ML estimates for real and hypothetical materials (not first-principles results)

CaB12H12 (P31c)
functional: ML-r2SCAN
mean longitudinal optical phonon energy: 26 meV

CaScAl3OS6 (P2_1)
functional: ML-r2SCAN
mean longitudinal optical phonon energy: 45 meV

InAl(BO3)2 (R-3)
functional: ML-r2SCAN
mean longitudinal optical phonon energy: 80 meV

Ca8Al2Cr3O20 (I41/amd)
functional: ML-r2SCAN+U
mean longitudinal optical phonon energy: 54 meV

Mg2NH (R-3m)
functional: ML-r2SCAN
mean longitudinal optical phonon energy: 87 meV

potassium gadolinium tungstate (C2/c)
functional: ML-r2SCAN
mean longitudinal optical phonon energy: 59 meV

LiVF6 (P3m1)
functional: ML-r2SCAN
mean longitudinal optical phonon energy: 65 meV

KLiLa2Mn3O10 (Amm2)
functional: ML-r2SCAN
mean longitudinal optical phonon energy: 63 meV

CH4N3K (Pnma)
functional: ML-r2SCAN+rVV10 and r2SCAN
mean longitudinal optical phonon energy: 39 meV

SrCa2Cu2Rh2O7 (C2/m)
functional: ML-r2SCAN
mean longitudinal optical phonon energy: 47 meV

Cu2InGaTe4 (I-4)
functional: ML-r2SCAN+rVV10 and r2SCAN
mean longitudinal optical phonon energy: 23 meV

Sr3MoN4 (C2/m)
functional: ML-r2SCAN
mean longitudinal optical phonon energy: 44 meV

Cs2HBr (R3m)
functional: ML-r2SCAN+rVV10 and r2SCAN
mean longitudinal optical phonon energy: 35 meV

CsLaSiSe4 (P2_1/c)
functional: ML-r2SCAN+rVV10 and r2SCAN
mean longitudinal optical phonon energy: 18 meV

chalcopyrite ZnSiSb2
functional: ML-r2SCAN+rVV10 and r2SCAN
mean longitudinal optical phonon energy: 27 meV

CaAl4ON4 (R3m)
functional: ML-r2SCAN
mean longitudinal optical phonon energy: 91 meV

La2RhSbO7 (Pmn2_1)
functional: ML-r2SCAN
mean longitudinal optical phonon energy: 51 meV

MgSnP2 (Pna2_1)
functional: ML-r2SCAN
mean longitudinal optical phonon energy: 45 meV

Rb10Ti4Pt6S25 (P2_1)
functional: ML-r2SCAN+rVV10 and r2SCAN
mean longitudinal optical phonon energy: 18 meV

YZnO(PO4) (P-1)
functional: ML-r2SCAN
mean longitudinal optical phonon energy: 61 meV

lanthanum oxyselenide (I-43m)
functional: ML-r2SCAN
mean longitudinal optical phonon energy: 45 meV

SrSn2Cl6 (Pmn2_1)
functional: ML-r2SCAN
mean longitudinal optical phonon energy: 23 meV

Ta6Nb4Cd20O45 (P2_1/c)
functional: ML-r2SCAN
mean longitudinal optical phonon energy: 60 meV

W2SeS3 (Pm)
functional: ML-r2SCAN+rVV10 and r2SCAN
mean longitudinal optical phonon energy: 35 meV